Surrogate-model predictions

* Sr(10-10) on top of RbAgO(110): ML-predicted r2SCAN+rVV10 (remark: this method failed a lab check: work of separation) work of separation (WoS) 0.75 J/m2